Estimated by a model fitted to DFT

| Formula | Space group | Case | Method | Result |
|---|---|---|---|---|
| zinc-blende GaAs | F-43m | Cu on Ga's site next to F on As's site | estimated hybrid DFT (HSE06) | binding energy (Cu_Ga′′ + F_As•• ⇌ (Cu_Ga–F_As)×, isolated defects minus complex) 1.94 eV |
| monoclinic HfO2 | P21/c | Y on Hf's site next to interstitial O | ML-hybrid DFT (HSE06) | binding energy (Y_Hf× + Oᵢ•• ⇌ (Y_Hf–Oᵢ)••, isolated defects minus complex) 0.72 eV |
| β-Si3N4 | P63/m | Sn on Si's site next to interstitial H | ML-estimated hybrid DFT (HSE06) | binding energy (p-type limit, EF = Ev, isolated defects minus complex) 0.1 eV |
| alpha-Al₂O₃ | R3̄c | Fe_Al-Ga_O complex | ML-hybrid DFT (HSE06) | binding energy (Fe_Al′ + Ga_O′ ⇌ (Fe_Al–Ga_O)′′, isolated defects minus complex) 0.63 eV |
| CuAu-I ordered In₀.₅Ga₀.₅As | - | Ag_In-Cu_Ga complex, chemically ordered alloy | ML-estimated hybrid DFT (HSE06) | binding energy (neutral defects, isolated defects minus complex) 0.24 eV |
| cubic Sc₂O₃ | Ia3̄ | Li_Sc-Ta_Sc complex | ML-predicted hybrid DFT (HSE06) | binding energy (Li_Sc× + Ta_Sc•• ⇌ (Li_Sc–Ta_Sc)••, isolated defects minus complex) 0.34 eV |
| c-In₂O₃ | - | Mo_In-V_O complex | ML-hybrid DFT (HSE06) | binding energy (Mo_In••• + V_O•• ⇌ (Mo_In–V_O)•••••, isolated defects minus complex) -1.91 eV |
| beta-Ga₂O₃ | - | Ge_Ga-Fᵢ complex | ML-predicted hybrid DFT (HSE06) | binding energy (Ge_Ga• + Fᵢ× ⇌ (Ge_Ga–Fᵢ)•, isolated defects minus complex) -0.07 eV |
| diamond cubic Si | - | Ga_Si-Mg_Si complex | ML-hybrid DFT (HSE06) | binding energy (EF = Ev + Eg/2, isolated defects minus complex) 0.74 eV |
| h-BN | P63/mmc | Se on N's site next to a vacancy of N | ML-estimated hybrid DFT (HSE06) | binding energy (Se_N× + V_N′ ⇌ (Se_N–V_N)′, isolated defects minus complex) 2.04 eV |
| zinc-blende AlAs | - | Ag_Al-Fᵢ complex | ML-hybrid DFT (HSE06) | binding energy (Ag_Al× + Fᵢ′ ⇌ (Ag_Al–Fᵢ)′, isolated defects minus complex) 0.58 eV |
| wurtzite AlN | P63mc | Hf on Al's site next to Te on N's site | estimated hybrid DFT (HSE06) | binding energy (Hf_Al• + Te_N•• ⇌ (Hf_Al–Te_N)•••, isolated defects minus complex) -0.78 eV |
| wurtzite GaN | - | Sb_Ga-Fᵢ complex | estimated hybrid DFT (HSE06) | binding energy (Sb_Ga•• + Fᵢ′ ⇌ (Sb_Ga–Fᵢ)•, isolated defects minus complex) 1.06 eV |
| hexagonal La₂O₃ | P3̄m1 | W_La-Liᵢ complex | ML-estimated hybrid DFT (HSE06) | binding energy (W_La× + Liᵢ• ⇌ (W_La–Liᵢ)•, isolated defects minus complex) 0.31 eV |
| zinc-blende InP | F4̄3m | C_P-Lu_In complex | estimated hybrid DFT (HSE06) | binding energy (C_P′ + Lu_In× ⇌ (C_P–Lu_In)′, isolated defects minus complex) 0.03 eV |
| alpha-quartz SiO₂ | P3₂21 | Ca_Si-Zr_Si complex | ML-estimated hybrid DFT (HSE06) | binding energy (neutral defects, isolated defects minus complex) 1.27 eV |
| 4H-SiC | - | Be_Si-Liᵢ complex | ML-predicted hybrid DFT (HSE06) | binding energy (neutral defects, isolated defects minus complex) 4.25 eV |
| rock-salt MgO | - | Ga_Mg-La_Mg complex | ML-predicted hybrid DFT (HSE06) | binding energy (Ga_Mg′ + La_Mg• ⇌ (Ga_Mg–La_Mg)×, isolated defects minus complex) 0.73 eV |
| InGaZnO₄ | P2/m | Se_O-V_Zn complex, chemically ordered alloy | surrogate hybrid DFT (HSE06) | binding energy (n-type limit, EF = Ec, isolated defects minus complex) 0.87 eV |
| rutile SnO₂ | - | P_O-Feᵢ complex | ML-predicted hybrid DFT (HSE06) | binding energy (P_O••••• + Feᵢ••• ⇌ (P_O–Feᵢ)••••••••, isolated defects minus complex) -3.09 eV |
| zinc-blende GaP | F-43m | K on Ga's site next to interstitial C | estimated hybrid DFT (HSE06) | binding energy (EF = Ev + Eg/2, isolated defects minus complex) 1 eV |
| monoclinic ZrO2 | P21/c | La on Zr's site next to interstitial Li | ML-hybrid DFT (HSE06) | binding energy (EF = Ev + Eg/2, isolated defects minus complex) 0.34 eV |
| wurtzite ZnO | P63mc | La on Zn's site next to Y on Zn's site | ML-predicted hybrid DFT (HSE06) | binding energy (La_Zn• + Y_Zn• ⇌ (La_Zn–Y_Zn)••, isolated defects minus complex) -0.39 eV |
| zinc-blende CdTe | F4̄3m | Na_Cd-Crᵢ complex | surrogate hybrid DFT (HSE06) | binding energy (n-type limit, EF = Ec, isolated defects minus complex) -0.01 eV |